{"formula": "a-Zn₀.₁₉As₀.₅Se₀.₃₁", "xc": "ML-r2SCAN with HSE06's shift", "remark": "a learned potential made the glass; this method failed a lab check", "estimated optical band gap (Tauc) [eV]": 1.25}